Machine-learning estimates for materials that may not exist (not first-principles results):

Within ML-hybrid DFT (HSE06), N_S in FSSb in P2₁/m (remark: further charges may be stable) is found to have a (0/-1) thermodynamic transition level above the valence band edge of 0.52 eV.

Within ML-hybrid DFT (HSE06), Ga on Zn's site in Ca5ZnO6 in P4/mmm (remark: further charges may be stable) is found to have a (0/-1) thermodynamic transition level above the valence band edge of 4.04 eV.

Within ML-r2SCAN with HSE06 band edges, Hf on Ti's site in LuTiO3Cl in C2/m (remark: further charges may be stable) is found to have a (0/-1) thermodynamic transition level above the valence band edge of 4.84 eV.

Mg_Ga in AlCu₂GaS₂Se₂ in C2 was studied in ML-r2SCAN with HSE06 band edges (remark: further charges may be stable), where its (0/-1) thermodynamic transition level above the valence band edge equals 0.09 eV.

Fᵢ in C₂CsF₂₁Hf₆N₄ in C2/m was studied in ML-r2SCAN with HSE06 band edges (remark: further charges may be stable), where its (0/-1) thermodynamic transition level above the valence band edge equals 1.58 eV.

Within ML-hybrid DFT (HSE06), O_Sb in BiMgSbSr₂ in Cmc2₁ (remark: further charges may be stable) is found to have a (0/-1) thermodynamic transition level above the valence band edge of 1.12 eV.

Within ML-r2SCAN+rVV10 with HSE06 band edges, W on Ta's site in Cu3TaSe2S2 in Pmn21 (remark: further charges may be stable) is found to have a (0/-1) thermodynamic transition level above the valence band edge of 2.05 eV.

Within ML-r2SCAN with HSE06 band edges, Si_V in O₈V₂W in Cm (remark: further charges may be stable) is found to have a (0/-1) thermodynamic transition level above the valence band edge of 1.39 eV.

V_Sb in Nb₃Rh₆Sb₈Y₃ in I4̄3d was studied in ML-r2SCAN with HSE06 band edges (remark: further charges may be stable), where its (0/-1) thermodynamic transition level above the valence band edge equals 0.57 eV.

Sn_Sb in antimony(III) sulfate in P2₁/c was studied in ML-r2SCAN with HSE06 band edges (remark: further charges may be stable), where its (0/-1) thermodynamic transition level above the valence band edge equals 1.92 eV.

Pb_Se in PbSc₂Se₄ in Fd3̄m was studied in ML-hybrid DFT (HSE06) (remark: further charges may be stable), where its (0/-1) thermodynamic transition level above the valence band edge equals 1.05 eV.

Cl on S's site in CdS in P63mc was studied in ML-hybrid DFT (HSE06) (remark: further charges may be stable), where its (0/-1) thermodynamic transition level above the valence band edge equals 2.50 eV.

Nᵢ in Be₇N₈Zn₃Zr in I4₁/amd was studied in ML-hybrid DFT (HSE06) (remark: further charges may be stable), where its (0/-1) thermodynamic transition level above the valence band edge equals 1.40 eV.

V_Cl in Cl₆Cs₂LuNa in Fm3̄m was studied in ML-hybrid DFT (HSE06) (remark: further charges may be stable), where its (0/-1) thermodynamic transition level above the valence band edge equals 6.05 eV.

Within ML-r2SCAN with HSE06 band edges, V_O in Fe₂O₆W in P2₁2₁2₁ (remark: further charges may be stable) is found to have a (0/-1) thermodynamic transition level above the valence band edge of 3.08 eV.

F_S in CdMg₄S₅ in I4/m was studied in ML-hybrid DFT (HSE06) (remark: further charges may be stable), where its (0/-1) thermodynamic transition level above the valence band edge equals 2.70 eV.